These calculated values have been blurred a little, so none is exact

wurtzite gallium nitride, (C_N + P_N) complex / approximate HSE06 / association energy (C_N⁻ + P_N⁰ ⇌ (C_N–P_N)⁻, positive if bound): 0.09 eV
monoclinic hafnia, (Al_Hf + N_O) complex / approximate HSE06 / association energy (Fermi level at the conduction band minimum, positive if bound): -0.4 eV